- MgSiN2 in P3m1, Mg on N's site: ML-r²SCAN with HSE06 band edges (remark: further charges may be stable) E(−1/0) - E_VBM 3.23 eV
- Mg2W3O8 in P63mc, interstitial O: ML-HSE06 (remark: further charges may be stable) E(−1/0) - E_VBM 1.90 eV
- LuYO4 in Cm, No. 8, Te-for-O substitution: ML-HSE06 (remark: further charges may be stable) E(−1/0) - E_VBM 3.97 eV
- Ra2RhO5 in I4/mmm, Mn on Rh's site: ML-HSE06 (remark: further charges may be stable) E(−1/0) - E_VBM 0.87 eV
- CuBiP2S6 in P-1, No. 2, Bi vacancy: ML-r²SCAN with HSE06 band edges (remark: further charges may be stable) E(−1/0) - E_VBM 0.33 eV
- SrK2P4O12 in I-4, No. 82, K-on-Sr antisite defect: ML-HSE06 (remark: further charges may be stable) E(−1/0) - E_VBM 0.77 eV
- K2Te3 in Pnma, No. 62, Sb-for-Te substitution: ML-DD-RSH-CAM (remark: further charges may be stable) E(−1/0) - E_VBM 0.99 eV
- Ag3Na3P2 in Pmc2_1, No. 26, Mg-for-P substitution: ML-r²SCAN+rVV10 with HSE06 band edges (remark: further charges may be stable) E(−1/0) - E_VBM 0.61 eV
- Mo2BiAgO8 in I-4m2, No. 119, interstitial O: ML-r²SCAN with HSE06 band edges (remark: further charges may be stable) E(−1/0) - E_VBM 1.09 eV
- PdSeO3 in C2/m, F on O's site: ML-DD-RSH-CAM (remark: further charges may be stable) E(−1/0) - E_VBM 2.91 eV
- HfPtO4 in C2/m, No. 12, Hf vacancy: ML-r²SCAN+rVV10 with HSE06 band edges (remark: further charges may be stable) E(−1/0) - E_VBM 1.06 eV
- Mg4Bi2O9 in P-3c1, No. 165, C-for-O substitution: ML-r²SCAN with HSE06 band edges (remark: further charges may be stable) E(−1/0) - E_VBM 2.76 eV